Machine-learning estimates, not calculations

Fd-3m TiW(111) [bcc (111)] grown on P-3m1 CaZn2P2(0001) was studied in estimated r²SCAN+rVV10 (remark: this method failed a lab check: work of separation), where its work of separation equals 2.89 J/m².
Within estimated r²SCAN+rVV10, R-3m NaHoS2(10-14) grown on P63/mmc BaAgP(10-10) is found to have a work of separation of 0.57 J/m².